Surrogate-model predictions

Compound  Method  Remark  Ideal work of separation [J/m2]
Pnma SrNbO₃(101)/C2/c NdB₃O₆(101̄) interface  estimated r²SCAN+rVV10  this method failed a lab check: work of separation  1.54
I4/mcm CoSn₂(110)/Pmmn Cu₃Al(100) interface  estimated r²SCAN+rVV10  -  2.08
I4/mmm TiH₂(112)/F4̄3m TmNiSb(110) interface  estimated r²SCAN+rVV10  this method failed a lab check: work of separation  2.23
Pm3̄m NbRh₃(110)/F4̄3m GaAs(110) interface  estimated r²SCAN+rVV10  this method failed a lab check: work of separation  3.25
Fm3̄m LaTe(100)/P4/nmm PrOCl(001) interface  estimated r²SCAN+rVV10  this method failed a lab check: work of separation  0.37
I4̄2d ZnGeP₂(100)/R3̄m KPrO₂(101̄4) interface  estimated r²SCAN+rVV10  -  0.77
P6/mmm La10Si8O3(10-10) on P-31m PbSb2O6(11-20)  estimated r²SCAN+rVV10  this method failed a lab check: work of separation  2.7
Fm3̄m Cu(111)/Im3̄m Na(111) interface  estimated r²SCAN+rVV10  -  1.29